formula, space group, theory, formation energy per atom [eV per atom]
GeIr2O5, Cmcm, ML-r²SCAN, -0.9